{"compound": "CsAu5", "space_group": "P6/mmm, No. 191", "system": "(10-10)-oriented surface", "method": "ML-DFT-r2SCAN", "workfunction [eV]": 2.73}
{"compound": "non-crystalline Ga–Ge–Se (29 at.% Ga, 27 at.% Ge and 44 at.% Se)", "method": "ML-r²SCAN+rVV10", "remark": "a learned potential made the glass", "volumetric mass density [g/cm3]": 4.93}
{"compound": "Hf6MnGa2", "space_group": "R-3m, No. 166", "system": "(01-18)-oriented surface", "method": "ML-DFT-r2SCAN", "workfunction [eV]": 3.94}
{"compound": "Y5Ge2B8", "space_group": "P4/mbm, No. 127", "method": "ML-DFT-r2SCAN", "shear modulus [GPa]": 101}
{"compound": "Li2GeSiSe4", "space_group": "I-42m, No. 121", "system": "temperature: 300", "method": "ML-r²SCAN+rVV10", "Tr(κ_L)/3 of the isotopically pure material at 300 K (BTE, r2SCAN functional) [W m⁻¹ K⁻¹]": 2.45}
{"compound": "Li2SrC3", "space_group": "I4/mmm, No. 139", "method": "ML-DFT-r2SCAN", "static dielectric constant κ": 15.3}
{"compound": "amorphous Ta48Ni25Ti27", "method": "ML-DFT-r2SCAN", "remark": "a learned potential made the glass", "volumetric mass density [g/cm3]": 11.88}
{"compound": "amorphous Si80Al20 oxynitride with 35% N", "method": "ML-DFT-r2SCAN", "remark": "a learned potential made the glass", "estimated bandgap with tail states [eV]": 3.79}
{"compound": "AcMn2Ge2", "space_group": "I4/mmm, No. 139", "system": "(103)-oriented surface", "method": "ML-RPBE", "adsorption energy of atomic hydrogen at the GGA-RPBE level [eV]": 0.05}
{"compound": "Cr(110)/CaF2(111) (fluorite type)", "method": "ML-r²SCAN+rVV10", "remark": "this method failed a lab check", "ideal work of separation [J/m²]": 0.59}
{"compound": "Ga2GeO5", "space_group": "Pnnm, No. 58", "method": "ML-DFT-HSE06", "estimated bandgap [eV]": 4.54}
{"compound": "Cu2TiPoO6", "space_group": "C2/m, No. 12", "method": "ML-DFT-HSE06", "optical dielectric constant": 5.78}
{"compound": "ML antimonene on a ZrN(100) electrode", "method": "ML-r²SCAN+rVV10 with HSE06 band edges", "remark": "this method failed a lab check", "n-SBH [eV]": 0.52}
{"compound": "Sr6Ca3Pd4Pt2", "space_group": "P4/mbm, No. 127", "method": "ML-DFT-r2SCAN", "K_0 [GPa]": 40.6}
{"compound": "β-Al0.25In0.25Ga1.5O3/β-In0.25Ga1.75O3 heterojunction, pseudomorphic on β-Al0.5Ga1.5O3(001)", "method": "an ML model of a dielectric-dependent hybrid + spin-orbit coupling", "remark": "this method failed a lab check", "VBO (β-Al0.25In0.25Ga1.5O3 relative to β-In0.25Ga1.75O3) [eV]": 0.00}
{"compound": "Sc3Au2Al", "space_group": "P-3m1, No. 164", "method": "ML-DFT-r2SCAN", "K_0 [GPa]": 103}
{"compound": "BaMgSnS4", "space_group": "C2/m", "method": "ML-r²SCAN+rVV10", "hole effective mass [m₀]": 1.28}
{"compound": "dinickel germanide (Ni2Ge)", "space_group": "Cmcm, No. 63", "method": "ML-DFT-r2SCAN", "K_0 [GPa]": 189}
{"compound": "tantalum triselenide (TaSe3)", "space_group": "P21/m, No. 11", "system": "(101)-oriented surface", "method": "ML-r²SCAN+rVV10", "surface energy γ [J/m²]": 0.25}
{"compound": "non-crystalline Hf0.71La0.19P0.1Ox", "method": "ML-r²SCAN+rVV10", "remark": "a learned potential made the glass", "energy of formation [eV atom⁻¹]": -3.64}
{"compound": "LiSr2US5", "space_group": "Cmc21, No. 36", "system": "temperature: 300", "method": "ML-r²SCAN+rVV10", "Tr(κ_L)/3 of the isotopically pure material at 300 K (BTE, r2SCAN functional) [W m⁻¹ K⁻¹]": 2.02}
{"compound": "SrY2Ga8Ir6", "space_group": "Pm, No. 6", "method": "ML-DFT-r2SCAN", "K_0 [GPa]": 125}
{"compound": "CaAlF5", "space_group": "C2/c", "system": "Mg on Al's site", "method": "ML-DD-RSH-CAM", "remark": "further charges may be stable", "(0/-1) level relative to the valence band maximum [eV]": 4.50}
{"compound": "MoP(10-10) on top of AuSn4(010)", "method": "ML-r²SCAN+rVV10", "remark": "this method failed a lab check", "ideal work of separation [J/m²]": 1.30}